Machine-learning estimates, not calculations

Calculations on C2/m AlNbO4(001) on P63/mmc WS2(0001) with estimated r²SCAN+rVV10 yield a work of separation per unit area of 0.34 J/m^2. Calculations on the SrCl2(110)/TaON(100) interface with estimated r²SCAN+rVV10 yield a work of separation per unit area of 0.92 J/m^2.